crystal & space group & method & remark & result \\
\hline
orthorhombic LiVP₂S₆ & No. 43 & ML-DFT-r2SCAN & - & hole effective mass 5.7 m_e \\
orthorhombic LaRh(010) on top of orthorhombic lead chloride (001), fit 4 & - & ML-r²SCAN+rVV10 with HSE06 band edges & this method failed a lab check & n-type SBH 0.68 eV \\